At the ML-r2SCAN level, ZrCo3P2 (#12) shows a transverse speed of sound of 3.97 km/s. At the ML-r2SCAN+U level, V6CrCu4As4O24 (#43) shows a transverse speed of sound of 3.47 km/s. According to ML-r2SCAN, Zr2InGeTe2 (#115) has a transverse speed of sound of 2.67 km/s. According to ML-r2SCAN, Hf3TiC2Si2 (#156) has a transverse speed of sound of 3.50 km/s. According to ML-r2SCAN, Al38VN39 (#157) has a transverse speed of sound of 6.18 km/s. At the ML-r2SCAN level, PbV4Al (#38) shows a transverse speed of sound of 2.80 km/s. According to ML-r2SCAN, Ta3AlN2 (P63/mmc) has a transverse speed of sound of 3.44 km/s. According to ML-r2SCAN, Nd2MgCoN6 (#146) has a transverse speed of sound of 3.10 km/s. At the ML-r2SCAN+rVV10 level, SrGaSb3 (Cc) shows a transverse speed of sound of 1.58 km/s. At the ML-r2SCAN level, ScNiPdSi (#216) shows a transverse speed of sound of 1.97 km/s. According to ML-r2SCAN+U, Ga2AlCrS6 (P-1) has a transverse speed of sound of 3.33 km/s. At the ML-r2SCAN level, Zr2Ga10Cu3Pt (P1) shows a transverse speed of sound of 2.52 km/s. According to ML-r2SCAN, Y2Tl3Ge3 (#47) has a transverse speed of sound of 1.50 km/s. At the ML-r2SCAN+rVV10 level, Hf2TiSe4 (#12) shows a transverse speed of sound of 2.41 km/s. According to ML-r2SCAN, CaAu2(SeO4)4 (C2/m) has a transverse speed of sound of 1.94 km/s. At the ML-r2SCAN level, La2CrPt5 (#5) shows a transverse speed of sound of 1.71 km/s.